| Compound | Symmetry | Case | Functional | Remark | Result |
|---|---|---|---|---|---|
| orthorhombic ZnGeN2(010)/rhombohedral YOF(0001) stack | - | - | ML-r²SCAN+rVV10 | this method failed a lab check | work of separation 0.71 J/m² |
| SiO2-Al2O3-Y2O3 glass (molar ratio 87:7.9:5.1) | - | - | ML-DFT-r2SCAN | a learned potential made the glass | formation energy -3.01 eV/atom |
| C3 In3 Nb4 Ti2 | C2/c, #15 | - | ML-DFT-r2SCAN | - | bulk modulus 160 GPa |
| Ni7 Os1 | Fm-3m, #225 | - | ML-DFT-r2SCAN | - | formation energy 0.11 eV per atom |
| Mo3La gate on a-HfO2 | - | - | ML-DFT-r2SCAN | a learned potential made the glass | unrelaxed work of separation 2.68 J/m² |
| CuIn5Te8 | P-4 | Te vacancy | ML-r²SCAN+rVV10 with HSE06 band edges | further charges may be stable | transition level above valence band (0/-1) 1.06 eV |
| Ag2 Sc2 Sn1 | P4/mbm, #127 | - | ML-DFT-r2SCAN | - | resistivity at 300 K 40.6 μΩ cm |
| Ag1 Al5 Te8 | C2, #5 | - | ML-r²SCAN+rVV10 | without LO-TO splitting | highest zone-center phonon frequency 355 cm⁻¹ |
| Nb3I6F | Cmce | (100) surface, from the bulk band edges | ML-DFT-HSE06 | - | ionization potential 5.60 eV |
| F23 Nb4 Pb2 Ti2 | Ibam, #72 | - | ML-DFT-r2SCAN | - | plasma frequency 0.40 eV |
| SnF4·2H2O | Pbcn, #60 | - | ML-r²SCAN+rVV10 | - | formation energy -1.86 eV per atom |
| monolayer Sb2Te3 on TiSe2 | - | - | ML-r²SCAN+rVV10 | - | unrelaxed work of separation 0.27 J/m² |
| Si0.89Al0.11O0.97N0.65 glass | - | - | ML-DFT-r2SCAN | a learned potential made the glass | predicted gap with tail states 3.73 eV |
| Ca1 Na1 P1(10-10) slab | P-62m, #189 | - | ML-DFT-r2SCAN | - | surface energy 0.82 J/m² |
| Pm-3m Ni3Ge(100) on Cmcm SrSn(010) | - | - | ML-r²SCAN+rVV10 | this method failed a lab check | work of separation 2.12 J/m² |
| Gd2 O1 Y4 | P2_1/m, #11 | - | ML-DFT-r2SCAN | - | plasma frequency 1.35 eV |
| Na2 O6 Si2 Zn1(010) slab | C2/c, #15 | - | ML-DFT-r2SCAN | - | ionization potential 5.71 eV |
| cubic KZnF3(100) with a rhombohedral KYS2(0001) overlayer | - | - | ML-r²SCAN+rVV10 with HSE06 band edges | - | valence offset (film less substrate) 3.47 eV |
| Al1 Hg2 K1 S4 | Pn-3m, #224 | - | ML-r²SCAN+rVV10, quasi-harmonic to first order | - | mean linear thermal expansion at 300 K by r2SCAN 16.3 10⁻⁶/K |
| Te50As23Sb18Ge9 glass | - | - | ML-r²SCAN with HSE06's shift | a learned potential made the glass; this method failed a lab check | predicted Tauc gap 0.63 eV |
| Nb1 Re1 Si1 | P-62m, #189 | - | ML-DFT-PBEsol | - | bulk modulus 265 GPa |
| Ac4 Cr1 S3 | I4/mmm, #139 | - | ML-r²SCAN+rVV10 | - | formation energy -1.69 eV per atom |
| a-Al0.7Sc0.3O1.5/4H-SiC heterojunction | - | - | ML-r²SCAN with hybrid band edges | a learned potential made the glass; this method failed a lab check | electron barrier 1.12 eV |
| crystalline TiZrC2 gate on a-ZrO2, interfacial oxygen 7 nm⁻² | - | - | ML-DFT-r2SCAN | a learned potential made the glass | unrelaxed work of separation 3.27 J/m² |
| bilayer Pt3Te2 | - | - | ML-r²SCAN+rVV10 | this method failed a lab check | work of separation 0.668 J/m² |
| amorphous SiO2/HfO2 with a dipole layer of Po oxide | - | - | ML-DFT-r2SCAN | a learned potential made the glass; this method failed a lab check; the HfO2 is largely crystalline | threshold shift -0.844 V |
| Br10 Ni3 Rb4 | I4/mmm, #139 | - | ML-r²SCAN+rVV10 | - | predicted band gap 1.45 eV |
| Hf8 O3 Zr4 | R3m, #160 | - | ML-DFT-PBEsol | - | predicted band gap 0.00 eV |
| Cd1 Ga13 In13 P26 S1 | R3m, #160 | - | ML-r²SCAN+rVV10, quasi-harmonic to first order | - | mean linear thermal expansion at 300 K by r2SCAN 5.1 10⁻⁶/K |
| Ba1 S2 Sr1 | C2, #5 | - | ML-r²SCAN+rVV10 | - | hole mass 1.00 m_e |
| Al2O3-TiO2-SiO2-B2O3 glass (molar ratio 33.8:30.2:25.9:10.1) | - | - | ML-r²SCAN with HSE06's shift | a learned potential made the glass; this method failed a lab check | predicted Tauc gap 4.42 eV |
| ML HfSe2 in contact with Nb(110) | - | - | ML-r²SCAN+rVV10 with HSE06 band edges | this method failed a lab check | electron barrier 0.23 eV |